Approximate values: calculated results with some random noise added.

For the unrelaxed work of separation W_sep of 1L-WSe2 supported on Al(100), approximate r2SCAN+rVV10 yields about 0.1 J/m2.
The short answer is that the approximate r2SCAN+rVV10 with HSE06 band edges n-type Schottky barrier for 1L-HfS2 supported on graphite (remark: this method failed a lab check: a barrier's change between two contacts, against spectra) is about 0.52 eV.
The short answer is that the approximate r2SCAN meta-GGA binding energy Eb for Ga_{Al}′′ + H_{i}′ ⇌ (Ga_{Al}–H_{i})′′′ (positive if bound) for the Ga–H complex (Ga_{Al}–H_{i}) in corundum (aluminum oxide) (remark: Ga_Al–H_i(-3) has rearranged away from the named sites; some electrons of Ga_Al–H_i(-3) may be the host's own; some electrons of Ga_Al(-2) may be the host's own) is about -0.17 eV.
Note on Si(001) with a Mo3Si overlayer, with In segregation (remark: this method failed its lab check): n-type Schottky barrier with approximate r2SCAN with HSE06 band edges is about 0.6 eV.
Within the approximate HSE06 hybrid DFT approximation, the change in the band discontinuities ΔEv and ΔEc (Al0.25Ga0.75As minus GaAs) for Bi in place of As at the interface of Al0.25Ga0.75As on GaAs(001) (1.56×10¹⁴ per cm²) takes the value about 0.02 eV.
Next is a substitutional Pb impurity (Ge or Si site) at the Ge-on-Si(001) interface (impurity sheet density 1.69×10¹⁴ cm⁻²), where approximate HSE06 hybrid DFT puts the energy of the substitutional solute deep inside the Ge region, relative to the primary interface site at -0.02 eV.
In approximate PBE0, the donor level (0/1+) above Ev associated with Zn on Al's site next to a vacancy of Al in wurtzite AlN (P63mc) (remark: Zn_Al–v_Al(+1) can rearrange into a lower defect; Zn_Al–v_Al can rearrange into a lower defect) is 1.19 eV.
